# Predictions of a model fitted to DFT (not calculations)

crystal & symmetry & method & remark & highest phonon wavenumber at q = 0 (without LO–TO splitting) [1/cm] \\
\hline
K3NbTe4 & Pnma & ML-DFT (r2SCAN) & without LO-TO splitting & 256 \\
Mg2CdZn2Te5 & C2 & ML-DFT (r2SCAN) & without LO-TO splitting & 264 \\
Ba3Sr3Ta2Nb2O16 & C2/m & ML-DFT (r2SCAN) & without LO-TO splitting & 873 \\
BaCa$_{2}$Zr$_{2}$S$_{7}$ & No. 139 & ML-DFT (r2SCAN) & without LO-TO splitting & 400 \\
ordered BeSnAs$_{0.5}$P$_{1.5}$ & No. 5 & ML-r2SCAN+rVV10 & without LO-TO splitting & 567 \\
ordered Cd$_{0.5}$Zn$_{0.5}$S & No. 115 & ML-DFT (r2SCAN) & without LO-TO splitting & 304 \\
PdSb32O47 & P1 & ML-DFT (r2SCAN) & without LO-TO splitting & 740 \\
H3Sr2TaO6 & Fddd & ML-PBE0 & without LO-TO splitting & 3470 \\
CsUO2(ClO3)3 & R-3c & ML-DFT (r2SCAN) & without LO-TO splitting & 1208 \\
C8H9BF5NS & P-1 & ML-r2SCAN+rVV10 & without LO-TO splitting & 3177 \\
Rb$_{2}$BeH$_{4}$ & No. 3 & ML-DFT (r2SCAN) & without LO-TO splitting & 1801 \\
Pt$_{3}$O$_{3}$N$_{2}$ & No. 63 & ML-DFT (r2SCAN) & without LO-TO splitting & 1034 \\
YNi$_{2}$Al$_{9}$ & No. 191 & ML-DFT (r2SCAN) & without LO-TO splitting & 452 \\
HgTe$_{5}$ & No. 154 & ML-DFT (r2SCAN) & without LO-TO splitting & 157 \\
MnNiAs & No. 189 & ML-DFT (r2SCAN) & without LO-TO splitting & 261 \\
Y8TaMn7Tl2O28 & P-1 & ML-r2SCAN+U & without LO-TO splitting & 689 \\